tetragonal GeP4SiZn2 (space group I-4), point defect Li_Zn, in the growth that favours it most by ML-r²SCAN with HSE06 band edges (remark: further charges may be stable) -> formation energy with Fermi level in mid gap 0.4 eV
1L BiOCl/Ta(110) by ML-r²SCAN+rVV10 -> unrelaxed work of separation 0.8 J/m²
cubic YN(100)/orthorhombic LaCrO3(100) heterostructure by ML-r²SCAN+rVV10 with HSE06 band edges -> valence offset (film less substrate) 2.0 eV
Mo(110) on ZrO2(110) (polar orthorhombic hafnia structure) by ML-r²SCAN+rVV10 with HSE06 band edges -> electron barrier 1.6 eV
Y2Mn3FeSi4 (space group P-4m2) by ML-r²SCAN -> formation energy -0.6 eV/atom
orthorhombic C2UV (space group Pnma), (1 1 2) slab by ML-r²SCAN -> work function 3.8 eV
trigonal CaZn2As2(0001)/cubic InSb(110) heterostructure by ML-r²SCAN+rVV10 with HSE06 band edges -> valence offset (film less substrate) 0.1 eV
monoclinic Be3Te5Zn2 (space group C2) by ML-r²SCAN -> shear modulus 34 GPa
amorphous Zr63Ir19B18 oxide by ML-r²SCAN+rVV10 (remark: a learned potential made the glass) -> Young's modulus 112 GPa
cubic CdS(110)/cubic Ge(110) heterostructure, coincidence cell 2 by ML-r²SCAN+rVV10 with HSE06 band edges -> valence offset (film less substrate) -2.0 eV
hexagonal rhodium (space group P6_3/mmc), isolated Ni solute atom by ML-r²SCAN -> heat of solution from its element 0.2 eV
trigonal Co4Cs7O12Sm (space group P3) by ML-r²SCAN (remark: without LO-TO splitting) -> highest zone-center phonon 776 cm-1
rhombohedral C3Pd2W2 (space group R-3m) by ML-r²SCAN -> formation energy 0.1 eV/atom
non-crystalline Ga10Ge25S32Te33 by ML-HSE (remark: a learned potential made the glass) -> predicted gap without tail states 1.7 eV
non-crystalline Ti0.7Al0.2Si0.1O1.9 by ML-r²SCAN (remark: a learned potential made the glass) -> static dielectric constant 20
Cd0.625Mg0.375S0.5625Te0.4375/CdSe0.9375S0.0625 heterojunction on InP(001) by ML-HSE06 + spin-orbit coupling (remark: this method failed a lab check) -> electron barrier from the first layer into the second -0.7 eV